A fitted model's guesses for known or invented materials:

MgS/MgS1−xSex (x = 0.1875) heterojunction, coherently strained to (001)-oriented InP
functional: ML-HSE06 with spin–orbit coupling
remark: this method failed a lab check
electron barrier from the first layer into the second: -0.07 eV

Sc4V7CuAg5Ge6 (Im-3m)
functional: ML-DFT-r2SCAN
mean linear thermal expansion at 300 K: 13.0 ppm/K

GaAs0.625Sb0.375/In0.25Ga0.75Sb on GaSb(001)
functional: ML-HSE06 with spin–orbit coupling
remark: this method failed a lab check
hole barrier from the first layer into the second: -0.18 eV

HfZrTiNbGe12 (Pm)
functional: ML-DFT-PBEsol
energy of formation: -0.37 eV/atom

Hf3Mg4Sc2NiSb6Pd6 (P-1)
functional: ML-DFT-r2SCAN
shear modulus: 50 GPa

a-Si0.72Ba0.14Al0.14O1.79
functional: ML-DFT-r2SCAN
remark: a learned potential made the glass
static dielectric constant: 5.97

bcc V(100)/monoclinic InGa3N4(010) [wurtzite (11-20)] interface
functional: ML-r2SCAN+rVV10
remark: this method failed a lab check
work of separation: 3.89 J/m²

SrTiO3/Sr0.5Ca0.5Sn0.5Ti0.5O3 heterojunction, coherently strained to (001)-oriented LaAl0.5Y0.5O3
functional: an ML model of a dielectric-dependent hybrid with spin–orbit coupling
remark: this method failed a lab check
electron barrier from the first layer into the second: 1.02 eV